Estimated by a model fitted to DFT

Task: estimate the ML-predicted r2SCAN result for Nb on the Mo site paired with a Mo vacancy in Mo (bcc).
Answer: rate-limiting migration barrier 1.5 eV

Q: What does surrogate r2SCAN give for Mn migration by the interstitial mechanism in SiC (F-43m) (3C, charge +3)?
A: The migration barrier is 2.95 eV.

Task: estimate the estimated r2SCAN result for vacancy-mediated Ge_Mg (V_Mg partner) in charge state -2 in rock-salt MgO.
Answer: migration enthalpy 2.15 eV

Task: estimate the surrogate r2SCAN result for Sc_Co bound to a nearest-neighbour Co vacancy in hcp Co.
Answer: migration barrier 1.1 eV

Task: estimate the ML-r2SCAN result for migration of interstitial Lu in In2O3 (Ia-3) (bixbyite, charge +3).
Answer: migration barrier 1.91 eV

Q: What does estimated r2SCAN give for interstitial C atoms, q = 0 in ZrO2 (tetragonal)?
A: The migration barrier is 1.75 eV.

Task: estimate the ML-predicted HSE06 result for N atom at an interstitial site with charge +1 in BeO (P63mc) (wurtzite).
Answer: diffusion barrier 2.3 eV

Q: What does estimated HSE06 give for diffusing C interstitials in charge state 0 in YOF (R-3m) (rhombohedral)?
A: The migration barrier is 1.59 eV.

Q: What does ML-estimated r2SCAN give for Br on interstitial sites with charge -1 in zinc-blende AlAs?
A: The migration energy is 1.27 eV.

Task: estimate the estimated r2SCAN result for Be in interstitial configuration carrying total charge +2 in BN (F-43m) (zinc-blende).
Answer: kinetic barrier to long-range diffusion 1.57 eV

Task: estimate the ML-HSE06 result for the interstitial Hf atom with charge +2 in CdTe (F-43m) (zinc-blende).
Answer: migration energy 1.09 eV

Task: estimate the ML-estimated r2SCAN result for scandium migration by the interstitial mechanism in ZnS (F-43m) (zinc-blende, charge +1).
Answer: diffusion barrier 1.16 eV

Q: What does surrogate HSE06 give for migration of interstitial Lu in HfSiO4 (I41/amd) (zircon-type, charge +1)?
A: The migration barrier is 0.41 eV.

Task: estimate the ML-r2SCAN result for Ti migration by the vacancy mechanism in ZnTe (F-43m) (zinc-blende, on Zn's site, paired with a vacancy of Zn, charge -3).
Answer: energy barrier for diffusion (excluding formation) 1.5 eV

Task: estimate the ML-estimated r2SCAN result for the Zr_Ta-V_Ta pair in TaC (Fm-3m) (rock-salt).
Answer: diffusion barrier 5.11 eV

Task: estimate the surrogate r2SCAN result for Co(i) carrying total charge +2 in Si2N2O (orthorhombic).
Answer: hopping barrier for long-range diffusion 0.44 eV

Task: estimate the ML-estimated r2SCAN result for Ti_int(0) in GaSb (zinc-blende).
Answer: activation energy for migration 1.04 eV

Task: estimate the surrogate r2SCAN result for migration of interstitial antimony in Al2O3 (R-3c) (corundum, charge +1).
Answer: kinetic barrier to long-range diffusion 2.05 eV

Q: What does surrogate r2SCAN give for Cr(i) in charge state +2 in Cu2O (Pn-3m) (cuprite)?
A: The hopping barrier for long-range diffusion is 0.62 eV.

Q: What does ML-estimated r2SCAN give for O-site C with an adjacent O vacancy with charge +2 in GeO2 (α-quartz)?
A: The long-range migration barrier is 2.8 eV.

Task: estimate the ML-r2SCAN result for the Ta interstitial [+2] in Hf0.5Zr0.5O2 in hafnia's polar orthorhombic form, with Hf and Zr in alternate (001) planes.
Answer: diffusion barrier 2.37 eV

Task: estimate the surrogate r2SCAN result for interstitial Au in charge state -1 in LiTaO3 (rhombohedral).
Answer: migration enthalpy 1.09 eV

Q: What does estimated HSE06 give for Pd(i)(+1) in CaF2 (Fm-3m) (fluorite-type)?
A: The migration enthalpy is 1.64 eV.

Task: estimate the estimated r2SCAN result for B migration by the interstitial mechanism in Y2O3 (Ia-3) (bixbyite, charge +3).
Answer: diffusion barrier 1.89 eV